Machine-learning estimates, not calculations

According to ML-HSE06, a single O interstitial and a single Cr interstitial side by side in sapphire (Al2O3) (remark: shallow levels aren't counted) has a position of the +4/+3 level above the VBM of 0 eV. According to estimated HSE06, interstitial Be directly beside interstitial P in zinc-blende InP (remark: shallow levels aren't counted) has a (+2/+1) level measured from the valence band maximum of 0.06 eV.